TiS2(0001) [P-3m1] deposited on BaTiF6(11-20) [R-3m]
functional: ML-r2SCAN+rVV10
remark: this method failed a lab check
work of separation: 0.2 J m-2

Nb2Se(001) [C2/m] deposited on Sm2O2Te(102) [I4/mmm], fit 3
functional: ML-r2SCAN+rVV10
remark: this method failed a lab check
work of separation: 0.9 J m-2

RbTmS2(10-14) [R-3m] deposited on BN(0001) [P6_3/mmc]
functional: ML-r2SCAN+rVV10
remark: this method failed a lab check
work of separation: 0.3 J m-2

VIr3(110) [Pm-3m] deposited on RuAl(100) [Pm-3m]
functional: ML-r2SCAN+rVV10
remark: this method failed a lab check
work of separation: 6.4 J m-2